Learned estimates of DFT results for real and hypothetical materials.

Within ML-r2SCAN+rVV10, dititanium nitride (110) with a cadmium(0001) overlayer (remark: this method failed a lab check) is found to have a work of separation (WoS) of 2.43 J m-2.

A neutral P vacancy defect (v<sub>P</sub>) in HfGa<sub>3</sub>CP<sub>3</sub> in Pm-3m (P-rich) was studied in ML-r²SCAN, where its defect formation enthalpy ΔH<sub>f</sub> equals 0.98 eV.

Within ML-HSE, CaTi<sub>2</sub>O<sub>5</sub> in P2<sub>1</sub> (remark: without LO-TO splitting) is found to have a highest Γ-point phonon frequency of 879 cm⁻¹.

Within an ML model of a dielectric-dependent hybrid+SOC, β-Al0.25In0.25Ga1.5O3/β-Al0.75Ga1.25O3 on β-In0.25Ga1.75O3(−201) (remark: this method failed a lab check) is found to have a valence band offset of β-Al<sub>0.25</sub>In<sub>0.25</sub>Ga<sub>1.5</sub>O<sub>3</sub> with respect to β-Al<sub>0.75</sub>Ga<sub>1.25</sub>O<sub>3</sub> of 0.15 eV.

Within ML-DD-r2SCANH with spin-orbit coupling, Cu2ZnI4 in I-42m is found to have an estimated band-gap energy of 3.39 eV.

Within ML-r2SCAN+rVV10, LiY3S6 in P-3m1 is found to have a bulk modulus of 42.8 GPa.

Within ML-r²SCAN, Mg<sub>14</sub>Zn<sub>2</sub>In<sub>7</sub>Cu in C2/m is found to have a shear modulus μ of 18.9 GPa.

CrGe<sub>2</sub> in I4<sub>1</sub>/amd was studied in ML-r²SCAN, where its formation energy from the elements equals 0.12 eV atom⁻¹.

Within ML-r2SCAN with HSE06 band edges, a Mg self-interstitial (Mg<sub>i</sub>) in MgAl<sub>3</sub>NOF<sub>12</sub> in Pmm2 (in the growth that favours it most) (remark: further charges may be stable) is found to have a defect formation energy E^f for a mid-gap Fermi level of 2.02 eV.

Within ML-r²SCAN, hafnium oxide covered by crystalline Sb<sub>3</sub>TiC<sub>4</sub> (remark: a learned potential made the glass; this method failed a lab check) is found to have a Φ<sub>m</sub>,eff of 4.27 eV.

Within ML-r2SCAN+rVV10 with HSE06 band edges, I4/mmm Sr2TiO4(001) on P-6m2 InSe(0001) is found to have a valence band offset of Sr<sub>2</sub>TiO<sub>4</sub> with respect to InSe of 0.41 eV.

amorphous Al0.9Ta0.1O1.6 on GaN was studied in ML-r2SCAN with hybrid band edges (remark: a learned potential made the glass; this method failed a lab check), where its ΔE<sub>c</sub> (Al<sub>0.9</sub>Ta<sub>0.1</sub>O<sub>1.6</sub> relative to GaN) equals 2.61 eV.